Estimates, from a fitted model

Columns: ML-estimated heat conductivity [W/(m K)]; ML-estimated Debye temperature [kelvins]
SrEr2Si3O10: 2.11 471
CuIr2O4: 7.7 298
KAg9S5: 0.290 169
Tl3NbSe4: 0.347 118
AlGe2HO6: 5.4 509
Cu0.88Li0.1Ga0.99Al0.01Te2 (I-42d): 3.62 224
CsAlTe2: 1.03 115
TbSbS2O: 1.94 252
CaBiPbO3F: 1.24 227
RbPSe2: 1.05 146
ordered S1.5Te1.5Sb2: 0.80 180
V2S5: 3.46 326
Pr2Ti2O7: 1.76 500
CsAgI2: 0.262 98.9
CsNa1.8SbPt0.2: 0.54 159
NaMgO2: 8.1 646
SePF5 (C2/c): 1.27 200
Ca4.72Nd0.28P3O12F: 1.98 544
Ca1.008Mg0.984Fe0.005Mn0.0018Ni0.0012C2O6: 5.7 582
Na2SrSc2Cd3F16: 1.32 342
Cu0.276Ni0.644Sb0.92O4: 6.7 479
Nd3In5O12: 5.8 415
AgPd14Ge2Se13I3: 1.23 190
Ni4SnP3: 23.8 381
CoGa2GeTe6: 1.34 192
ErRhAs: 6.4 252
Ba3Al2S6: 1.04 240
Pt3As4: 9.1 250
Na2CeP2O8: 2.91 421
Ni0.513Ca2.412Sr0.05O4: 2.49 518
Cu3NbS2.96Se1.04: 2.97 282
Ba0.7Sr0.3F2: 3.11 301